| Compound | Symmetry | System | Functional | Remark | Result |
|---|---|---|---|---|---|
| La3Lu on a-ZrO2 | - | - | ML-r²SCAN | a learned potential made the glass; this method failed a lab check | effective work function 3.59 eV |
| a-Bi7Se86Si7 | - | - | ML-r2SCAN+rVV10 | a learned potential made the glass | per-atom formation energy -0.05 eV per atom |
| a-Ga9Sb39Se39Si13 | - | - | an ML model of a learned potential | - | density 4.84 g/cm3 |
| Cu2 Ge1 Hg1 S4 | Pmn21 | substitutional Mg impurity at the Cu site, in the growth that favours it most | ML-r2SCAN with HSE06 band edges | further charges may be stable | defect formation enthalpy with the Fermi energy at midgap 0.45 eV |
| GaAs/Zn0.6875Mg0.3125S0.4375Te0.5625 on a (001) Ge substrate | - | - | ML-HSE06 + SOC | this method failed a lab check | conduction band step from GaAs to Zn0.6875Mg0.3125S0.4375Te0.5625 0.50 eV |
| Ca1 La2 O1(10-11) surface | R-3m | - | ML-r²SCAN | - | surface energy 0.68 J m-2 |
| Ge5 Ir19(001) surface | Cmce | - | ML-r²SCAN | - | E_vac − EF 4.99 eV |
| Ca1 Pd1 Si3 | I4mm | - | ML-r²SCAN | - | electron-phonon resistivity at 300 K 22.1 μΩ-cm |
| a-Al0.35La0.23Lu0.22Y0.2O1.5 | - | - | ML-r2SCAN+rVV10 | a learned potential made the glass | per-atom formation energy -3.60 eV per atom |
| Rh3Mo on a-HfO2, interfacial oxygen 4.5 nm⁻² | - | - | ML-r²SCAN | a learned potential made the glass; this method failed a lab check | effective work function 5.06 eV |
| melt-quenched amorphous SiO2-P2O5-Na2O-B2O3 (molar ratio 64.9:17.6:11.5:6.1) | - | - | ML-r2SCAN+rVV10 | a learned potential made the glass | per-atom formation energy -2.69 eV per atom |
| Bi3 In1 S6 | P21/m | - | ML-r²SCAN | - | ε_elec from r2SCAN 10.1 |